Estimated by a model fitted to DFT

- 4H-SiC [P63mc], Ti on Si's site next to vanadium (V, which isn't a vacancy) on C's site: ML-hybrid DFT (HSE06) (remark: shallow levels aren't counted) transition level above valence band (0/-1) 2.6 eV
- HfO2 [Pca21], Be migration by the vacancy mechanism, polar orthorhombic, on Hf's site, paired with a vacancy of Hf, charge -6: ML-DFT (r2SCAN) migration barrier 2.01 eV
- diamond-cubic germanium, Na_Ge–Zn_Ge: ML-estimated hybrid DFT (HSE06) (remark: shallow levels aren't counted) transition level above valence band (0/-1) 0.21 eV
- zinc-blende cadmium telluride, I_Te–Li_i: ML-estimated hybrid DFT (HSE06) (remark: shallow levels aren't counted) transition level above valence band (+2/0) 1.43 eV
- wurtzite AlN [P63mc], Li on Al's site next to Sn on Al's site: ML-hybrid DFT (HSE06) binding energy (positive if they attract) (Li_Al(-2) + Sn_Al(-1) → Li_Al–Sn_Al(-3)) -0.57 eV
- HfSiO4 [I41/amd], Al on Hf's site next to Hf on O's site: ML-predicted hybrid DFT (HSE06) (remark: shallow levels aren't counted) transition level above valence band (-2/-3) 6.58 eV
- alpha-alumina, Y_Al–Cl_i: surrogate hybrid DFT (HSE06) binding energy (positive if they attract) (Y_Al(0) + Cl_i(+1) → Y_Al–Cl_i(+1)) 0.54 eV
- diamond cubic silicon, Cl_i–O_i: ML-hybrid DFT (HSE06) binding energy (positive if they attract) (Fermi level at the valence band's top) 0.72 eV
- cubic diamond (carbon), Li_C–Co_i: ML-estimated hybrid DFT (HSE06) binding energy (positive if they attract) (Li_C(-3) + Co_i(+1) → Li_C–Co_i(-2)) 4.84 eV
- cubic indium oxide, Vac_O–Mn_i: surrogate hybrid DFT (HSE06) binding energy (positive if they attract) (between neutral defects) 0.89 eV
- zinc-blende indium phosphide, migration of the Mn_In–Vac_In pair, 3- charge state: ML-predicted DFT (r2SCAN) migration barrier 1.71 eV
- ZrO2 [P42/nmc], Ag migration by the interstitial mechanism, tetragonal, charge +1: surrogate DFT (r2SCAN) migration barrier 1.63 eV